# Learned estimates of DFT results for known or invented materials (not calculations)

We ran ML-HSE06 with spin–orbit coupling on the In0.8125Ga0.1875As0.625Sb0.375/GaSb heterojunction grown on InAs(001) (remark: this method failed a lab check) and found that its electron barrier from the first layer into the second layer is 0.73 eV.